{"formula": "Er-Mn-Au compound ErMnAu5", "sg": "No. 123", "xc": "ML-r²SCAN", "interband ε2 averaged over 800–2500 nm": 39.9}
{"formula": "LaInGeBi", "sg": "No. 47", "xc": "ML-r²SCAN+rVV10", "interband ε2 averaged over 800–2500 nm": 45.0}
{"formula": "Zr5SiSe5", "sg": "No. 12", "xc": "ML-r²SCAN", "interband ε2 averaged over 800–2500 nm": 12.0}
{"formula": "Nb-Pd-Ir compound Nb5PdIr4", "sg": "No. 123", "xc": "ML-r²SCAN", "interband ε2 averaged over 800–2500 nm": 27.6}
{"formula": "strontium gallium zinc germanide (Sr2Ga4Zn3Ge)", "sg": "No. 115", "xc": "ML-r²SCAN", "interband ε2 averaged over 800–2500 nm": 30.4}
{"formula": "Y2Au4Ti3Al", "sg": "P-4m2", "xc": "ML-r²SCAN", "interband ε2 averaged over 800–2500 nm": 38.2}
{"formula": "Mg-Sc-Ir compound MgSc3Ir2", "sg": "No. 26", "xc": "ML-r²SCAN", "interband ε2 averaged over 800–2500 nm": 34.7}
{"formula": "Y-Mn-Os compound Y2MnOs3", "sg": "No. 194", "xc": "ML-r²SCAN", "interband ε2 averaged over 800–2500 nm": 51.9}
{"formula": "Ni-Ga-Al compound Ni3Ga2Al", "sg": "No. 191", "xc": "ML-r²SCAN", "interband ε2 averaged over 800–2500 nm": 25.8}
{"formula": "Ti8SnAg3", "sg": "P4/mmm", "xc": "ML-r²SCAN", "interband ε2 averaged over 800–2500 nm": 35.7}
{"formula": "Ta-Al-Zn-Fe compound Ta6Al5Zn5Fe4", "sg": "No. 69", "xc": "ML-r²SCAN", "interband ε2 averaged over 800–2500 nm": 40.0}
{"formula": "Ni3Te4Ir4", "sg": "No. 123", "xc": "ML-r²SCAN", "interband ε2 averaged over 800–2500 nm": 38.1}
{"formula": "Sr-Ir-Ag compound SrIr3Ag2", "sg": "No. 191", "xc": "ML-r²SCAN", "interband ε2 averaged over 800–2500 nm": 43.9}
{"formula": "YMgGaSnRu4", "sg": "No. 65", "xc": "ML-r²SCAN", "interband ε2 averaged over 800–2500 nm": 28.9}
{"formula": "SiHf3B24", "sg": "No. 65", "xc": "ML-r²SCAN", "interband ε2 averaged over 800–2500 nm": 19.7}
{"formula": "Re7Ni4Ge2Ir", "sg": "No. 216", "xc": "ML-r²SCAN", "interband ε2 averaged over 800–2500 nm": 56.2}
{"formula": "Nb6TlGa5Pd6Rh2", "sg": "R3m", "xc": "ML-r²SCAN", "interband ε2 averaged over 800–2500 nm": 33.2}
{"formula": "Ba2Rh3ZnSi4", "sg": "P-4m2", "xc": "ML-r²SCAN", "interband ε2 averaged over 800–2500 nm": 36.9}
{"formula": "Ti-Pt-Ag compound Ti8PtAg3", "sg": "No. 123", "xc": "ML-r²SCAN", "interband ε2 averaged over 800–2500 nm": 36.0}
{"formula": "Pd-Rh-Ag compound Pd3RhAg2", "sg": "No. 72", "xc": "ML-r²SCAN", "interband ε2 averaged over 800–2500 nm": 51.6}
{"formula": "Sr2HfTiAs4", "sg": "P2/m", "xc": "ML-r²SCAN", "interband ε2 averaged over 800–2500 nm": 13.9}
{"formula": "Rh-Ni-Al compound Rh3NiAl4", "sg": "No. 47", "xc": "ML-r²SCAN", "interband ε2 averaged over 800–2500 nm": 27.1}
{"formula": "Li4Ga6Co30Ni17", "sg": "I-4m2", "xc": "ML-r²SCAN", "interband ε2 averaged over 800–2500 nm": 43.7}
{"formula": "CeRh3B", "sg": "Pm-3m", "xc": "ML-r²SCAN", "interband ε2 averaged over 800–2500 nm": 19.7}